Machine-learning estimates for known or invented materials (not simulated directly):

Task: estimate the ML-r2SCAN+rVV10 result for monolayer GaS on Pt(110).
Answer: unrelaxed W_sep 1.27 J/m^2

Task: estimate the ML-r2SCAN+rVV10 with HSE06 band edges result for cubic SmRh (100) on top of cubic CaO (100) (remark: this method failed a lab check; 4f levels left out).
Answer: n-SBH 2.13 eV

Q: What does ML-r2SCAN give for amorphous Ga78Hf22 oxide (remark: a learned potential made the glass)?
A: The zero-frequency dielectric constant is 12.9.

Task: estimate the ML-r2SCAN with HSE06 band edges result for a film of Pt3In on SiGe (110) (remark: this method failed a lab check).
Answer: n-SBH 0.82 eV

Q: What does ML-HSE06 give for LaDyH4I2O4 in P21 (remark: 4f levels left out)?
A: The predicted band gap is 4.53 eV.

Task: estimate the ML-r2SCAN+rVV10 with HSE06 band edges result for a cubic BN (110)/orthorhombic ZrO2 (100) stack.
Answer: valence-band offset (BN minus ZrO2) 1.62 eV

Task: estimate the ML-r2SCAN result for the (101) surface of Sr3GaN3 in Pnma.
Answer: surface formation energy 0.80 J/m^2

Task: estimate the ML-r2SCAN result for Ti15Al17Zn12Co17 in C2/m, No. 12.
Answer: bulk modulus K 139 GPa

Task: estimate the ML-r2SCAN result for CaCu5-type SrPt5.
Answer: r2SCAN plasma frequency 4.99 eV

Task: estimate the ML-r2SCAN result for Sr2ScGa8 in P4/mmm, No. 123.
Answer: bulk modulus K 51.8 GPa

Q: What does ML-r2SCAN+rVV10 with HSE06 band edges give for an orthorhombic Sr2Ge (001)/cubic Si (110) stack, coincidence cell 2?
A: The valence-band offset (Sr2Ge minus Si) is 0.25 eV.

Task: estimate the ML-r2SCAN result for MgCoSb3O8 in P1, No. 1.
Answer: total (electronic + ionic) dielectric constant 13.8